Estimated by a model fitted to DFT

The Sb_Sn-H_i complex in litharge-type SnO was studied in ML-HSE06, where its complex binding energy for total charge +2 equals -0.15 eV. Within ML-HSE06, Cu on the Zr site paired with a Zr vacancy with charge -6 in ZrO2 (monoclinic) is found to have a migration barrier of 2.29 eV. Within ML-predicted HSE06, the complex formed by vanadium incorporated on the germanium sublattice and selenium incorporated on the germanium sublattice in zinc-blende Si₀.₅Ge₀.₅ (modeled as an ordered alloy) is found to have a binding energy for Se_Ge• + vanadium_Ge′ -> (Se_Ge-vanadium_Ge)× (isolated defects minus complex) of 0.57 eV. A Ca atom occupying a Hf site paired with a K atom occupying a Hf site in monoclinic HfO2 in P21/c was studied in estimated HSE06, where its binding energy (attraction positive) for Ca_Hf(0) + K_Hf(-1) → Ca_Hf–K_Hf(-1) equals 1.56 eV. Within ML-predicted r2SCAN, C_Si bound to a nearest-neighbour Si vacancy, q = 0 in Si in Fd-3m (diamond-cubic) is found to have an activation energy for migration of 2.67 eV. Within surrogate HSE06, C on O's site next to Ta on Al's site in θ-Al2O3 (remark: shallow levels aren't counted) is found to have a transition level above valence band (+6/+5) of 0.51 eV. Within estimated HSE06, the first-neighbour pair formed by Hf substituting for Al and the Fe interstitial in wurtzite AlN is found to have a binding energy (positive if they attract) (Fermi level at the valence band's top) of -1.37 eV. Within estimated HSE06, diffusing As interstitials [+3] in WS2 in P63/mmc (bulk 2H) is found to have a migration barrier of 1.45 eV. Mo on Ga's site next to Mo on Ga's site in CuAu-I ordered InGaAs2 (an ordered alloy) was studied in estimated HSE06, where its binding energy with pair and constituents neutral equals 0.24 eV. Within ML-estimated HSE06, S on the O sublattice adjacent to an interstitial Cr atom in HfZrO4 in Pc (an ordered alloy) is found to have a binding energy (positive if they attract) (Fermi level at the conduction band's bottom) of 0.48 eV. Within ML-r2SCAN, interstitially diffusing In [+3] in BeO in P63mc (wurtzite) is found to have a kinetic barrier to long-range diffusion of 1.8 eV. Within estimated HSE06, the Cr_i-H_i complex in zinc-blende InP is found to have a binding energy (positive if they attract) (Fermi level at the valence band's top) of -0.42 eV. Within ML-predicted HSE06, the nearest-neighbour configuration of a single Sc atom replacing Ga and the As-on-Ga substitution in β-Ga2O3 in C2/m is found to have a binding energy at E_F = the host's own trapped hole's level of 0.1 eV. Within ML-estimated HSE06, the Ge-on-Si substitution paired with a single Nb atom replacing Si at nearest-neighbour distance in sinoite (Si2N2O) (remark: shallow levels aren't counted) is found to have a -1/-3 charge-state transition energy above the VBM of 5.76 eV. Within ML-HSE06, the C_Si-Li_i complex in α-quartz SiO2 is found to have a binding energy for C_Si(0) + Li_i(-1) → C_Si–Li_i(-1) of 2.17 eV. Within ML-r2SCAN, Co_int, q = +1 in YF3 (orthorhombic) is found to have a hopping barrier for long-range diffusion of 1.39 eV.